largely disordered NiTa gate electrode on HfO2, with 2 interfacial O atoms per nm² | ML-DFT (r2SCAN) (remark: a learned potential made the glass; this method failed a lab check) | effective work function 4.03 eV
Ge3As2Te (P-3m1) | ML-r2SCAN+rVV10 | shear modulus 30.4 GPa